Approximate values: calculated results with some random noise added.

This section concerns PbI2 on Bi2Te2Se, whose electron barrier from Bi2Te2Se into PbI2 in approximate r2SCAN+rVV10 with HSE06 band edges is 0.88 eV.
In this work, the electron barrier from MoSe2 into PtTeS for PtTeS on MoSe2 at the approximate r2SCAN+rVV10 with HSE06 band edges level is about -1.0 eV.
Entry for a vertical WSi2N4/MoTeS heterostructure of monolayers: approximate r2SCAN+rVV10 with HSE06 band edges electron barrier from MoTeS into WSi2N4 = 2.04 eV.
For a system consisting of a vertical WSeTe/MoxW1−xTe2 (x = 0.75) heterostructure of monolayers, the approximate r2SCAN+rVV10 with HSE06 band edges electron barrier from Mo0.75W0.25Te2 into WSeTe is 0.6 eV.
The electron barrier from BiBrTe into SnO that approximate r2SCAN+rVV10 with HSE06 band edges assigns to SnO on BiBrTe is about 2.9 eV.
The table lists the approximate r2SCAN+rVV10 with HSE06 band edges electron barrier from HfNCl into BiClTe for BiClTe on HfNCl as about -0.05 eV.
The approximate r2SCAN+rVV10 with HSE06 band edges data give the electron barrier from GeH into Bi2Te2S for a vertical Bi2Te2S/GeH heterostructure of monolayers as about -1.8 eV.
Modelling a vertical PtSSe/ZrSeS heterostructure of monolayers with approximate r2SCAN+rVV10 with HSE06 band edges, one finds that the electron barrier from ZrSeS into PtSSe is about 1.7 eV.
If approximate r2SCAN+rVV10 with HSE06 band edges is used for SnS2 on GeH (remark: unreliable, as it has next to no gap), the resulting electron barrier from GeH into SnS2 is -1.6 eV.
